Approximate values from a learned model for materials that may not exist:

[an ML model of a dielectric-dependent hybrid + spin-orbit coupling] Sr0.5Ca0.5Zr0.5Ti0.5O3/Sr0.5Ca0.5ZrO3 on SrHf0.75Sn0.25O3(001) (remark: this method failed a lab check): VBO (first layer relative to the second layer) = 0.36 eV
[an ML model of a dielectric-dependent hybrid + spin-orbit coupling] Sr0.5Pb0.5Sn0.5Ti0.5O3/Ba0.5Sr0.5Zr0.25Ti0.75O3 heterojunction, strained to BaZr0.25Ti0.75O3 (001) (remark: this method failed a lab check): VBO (first layer relative to the second layer) = 0.56 eV
[an ML model of a dielectric-dependent hybrid + spin-orbit coupling] Ba0.5Pb0.5SnO3/Ca0.5Pb0.5Hf0.5Ti0.5O3 heterojunction, strained to LaAl0.5Sc0.5O3 (001) (remark: this method failed a lab check): VBO (first layer relative to the second layer) = -1.10 eV
[an ML model of a dielectric-dependent hybrid + spin-orbit coupling] K0.5Na0.5NbO3/PbZrO3 heterojunction, strained to KSbO3 (001) (remark: this method failed a lab check): VBO (first layer relative to the second layer) = -0.79 eV
[an ML model of a dielectric-dependent hybrid + spin-orbit coupling] NaSbO3/LaAlO3 heterojunction, strained to YAl0.5Lu0.5O3 (001) (remark: this method failed a lab check): VBO (first layer relative to the second layer) = -0.81 eV
[an ML model of a dielectric-dependent hybrid + spin-orbit coupling] β-(Al0.75Ga0.25)2O3/β-Ga2O3 heterojunction, strained to β-Al0.25Ga1.75O3 (010) (remark: this method failed a lab check): VBO (first layer relative to the second layer) = -0.13 eV
[an ML model of a dielectric-dependent hybrid + spin-orbit coupling] Ca0.5Pb0.5TiO3/CaHfO3 heterojunction, strained to SrTiO3 (001) (remark: this method failed a lab check): VBO (first layer relative to the second layer) = 1.69 eV
[an ML model of a dielectric-dependent hybrid + spin-orbit coupling] PbHf0.25Ti0.75O3/PbSnO3 on SrSnO3(001) (remark: this method failed a lab check): VBO (first layer relative to the second layer) = 0.41 eV
[an ML model of a dielectric-dependent hybrid + spin-orbit coupling] PbZr0.25Ge0.75O3/SrHf0.5Sn0.5O3 on PbTiO3(001) (remark: this method failed a lab check): VBO (first layer relative to the second layer) = 1.32 eV
[an ML model of a dielectric-dependent hybrid + spin-orbit coupling] β-(Al0.625Ga0.375)2O3/β-Al1.25In0.5Ga0.25O3 heterojunction, strained to β-Ga2O3 (010) (remark: this method failed a lab check): VBO (first layer relative to the second layer) = 0.09 eV
[an ML model of a dielectric-dependent hybrid + spin-orbit coupling] BaSnO3/NaTa0.5Nb0.5O3 heterojunction, strained to Ba0.5Pb0.5ZrO3 (001) (remark: this method failed a lab check): VBO (first layer relative to the second layer) = -0.53 eV
[an ML model of a dielectric-dependent hybrid + spin-orbit coupling] β-(Al0.125Ga0.875)2O3/β-(Al0.75Ga0.25)2Te3 heterojunction, strained to β-AlGaO3 (010) (remark: this method failed a lab check): VBO (first layer relative to the second layer) = -0.70 eV
[an ML model of a dielectric-dependent hybrid + spin-orbit coupling] SrSnO3/Ba0.5Ca0.5Hf0.25Ti0.75O3 on Ba0.5Ca0.5TiO3(001) (remark: this method failed a lab check): VBO (first layer relative to the second layer) = -0.76 eV
[an ML model of a dielectric-dependent hybrid + spin-orbit coupling] Ca0.5Pb0.5ZrO3/PbZr0.25Ti0.75O3 heterojunction, strained to KTaO3 (001) (remark: this method failed a lab check): VBO (first layer relative to the second layer) = 0.10 eV
[an ML model of a dielectric-dependent hybrid + spin-orbit coupling] NaSbO3/KTaO3 heterojunction, strained to NdGaO3 (001) (remark: this method failed a lab check): VBO (first layer relative to the second layer) = -0.62 eV
[an ML model of a dielectric-dependent hybrid + spin-orbit coupling] β-Al0.75In0.5Ga0.75O3/β-(In0.125Ga0.875)2O3 heterojunction, strained to β-Al0.25Ga1.75O3 (−201) (remark: this method failed a lab check): VBO (first layer relative to the second layer) = 0.16 eV